Estimates, from a fitted model

Each compound, then its ML-estimated thermal expansion coefficient [ppm/°C]
Nb3AlB is 7.5
Ho2O2(SO4) is 11
Cd2AsHO5 is 7.9
ScI3 is 25
La3Ga5O12 is 8
Fe(CB)2 is 7.8
Sr2Mg2Fe12O22 is 9
Sr2Y2CuO6 is 10
CoBi2O4 is 11
Nb2Si0.95Ge0.05Te4 is 13
Li14As2(N2O)3 is 19
Ca2CsFSe8Si2Ti (space group P1) is 17
Ti0.4Nb0.6O0.94 is 7.5
Sb0.03As7.97S8.1 is 33
DyPr12 is 11
Hf9Mo4Cu0.03Ni0.97O0.84 is 8